Estimated by a model fitted to DFT

compound & method & remark & work of interfacial separation [J/m^2] \\
\hline
Pbcn Mo2C(010) on Fm-3m Cs2GeF6(111) & ML-predicted r2SCAN+rVV10 & this method failed a lab check: work of separation & 0.54 \\
cubic LaZn(110)/bcc Li(100) junction & ML-predicted r2SCAN+rVV10 & - & 1.1 \\
cubic SrHg(110)/fcc Al(100) junction & ML-predicted r2SCAN+rVV10 & - & 1.63 \\
tetragonal PrSF(001)/rhombohedral RbTbS$_{2}$(10$\bar{1}$1) junction & ML-predicted r2SCAN+rVV10 & - & 0.41 \\
rhombohedral RbErO$_{2}$(0001)/orthorhombic SnS(100) junction & ML-predicted r2SCAN+rVV10 & - & 0.22 \\
AlB2-type YSi$_{2}$(10$\bar{1}$1)/monoclinic Ir$_{4}$Si$_{5}$(001) junction & ML-predicted r2SCAN+rVV10 & - & 2.44 \\
fcc Pb(100)/cubic Li$_{3}$Sb(100) junction & ML-predicted r2SCAN+rVV10 & this method failed a lab check: work of separation & 0.68 \\
cubic PtAl(100)/tetragonal ZrSiS(001) junction & ML-predicted r2SCAN+rVV10 & - & 1.32 \\
cubic DyH$_{2}$(110)/AuCu3-type TmIn$_{3}$(110) junction & ML-predicted r2SCAN+rVV10 & - & 1.51 \\
P4/mmm CoPt(001) on P63/mmc Hf(0001) & ML-predicted r2SCAN+rVV10 & - & 5.8 \\
trigonal SiTe$_{2}$(0001)/monoclinic Cu$_{2}$GeSe$_{3}$(010) junction & ML-predicted r2SCAN+rVV10 & this method failed a lab check: work of separation & 0.29 \\
R-3 CaPtF6(01-12) on R-3m BaSiF6(11-20) & ML-predicted r2SCAN+rVV10 & - & 0.32 \\
trigonal Sc$_{2}$C(01$\bar{1}$1)/tetragonal WSi$_{2}$(110) junction & ML-predicted r2SCAN+rVV10 & - & 3.02 \\
hexagonal Zr$_{5}$Al$_{3}$C(0001)/tetragonal Ni$_{2}$B(110) junction & ML-predicted r2SCAN+rVV10 & - & 4.14 \\
tetragonal Nb$_{5}$Si$_{3}$(100)/tetragonal Pd$_{4}$Se(001) junction & ML-predicted r2SCAN+rVV10 & - & 4.78 \\
I4/mmm ZrAl3(001) on I41/amd Mg2NF(001) & ML-predicted r2SCAN+rVV10 & this method failed a lab check: work of separation & 2.04 \\
Immm Ti3B4(001) on P-3m1 La2O3(0001) & ML-predicted r2SCAN+rVV10 & this method failed a lab check: work of separation & 1.87 \\
rhombohedral Ti$_{5}$Al$_{2}$C$_{3}$(0001)/rhombohedral MgCN$_{2}$(11$\bar{2}$0) junction & ML-predicted r2SCAN+rVV10 & this method failed a lab check: work of separation & 2.11 \\
hexagonal WC(10$\bar{1}$0)/MAX-phase Ti$_{2}$AlN(10$\bar{1}$0) junction & ML-predicted r2SCAN+rVV10 & - & 3.09 \\
tetragonal BaWO$_{4}$(001)/orthorhombic Pb$_{2}$OClF(010) junction & ML-predicted r2SCAN+rVV10 & - & 0.53 \\
hexagonal TiB$_{2}$(10$\bar{1}$1)/orthorhombic BaBr$_{2}$(001) junction & ML-predicted r2SCAN+rVV10 & this method failed a lab check: work of separation & 0.7 \\
tetragonal TaO$_{2}$(110)/hexagonal Ru(0001) junction & ML-predicted r2SCAN+rVV10 & - & 2.15 \\
orthorhombic FeB(210)/α-Pt$_{2}$Si(100) junction & ML-predicted r2SCAN+rVV10 & - & 2.83 \\
MAX-phase V$_{2}$GaC(0001)/perovskite Ti$_{3}$AlC(100) junction & ML-predicted r2SCAN+rVV10 & - & 4.64 \\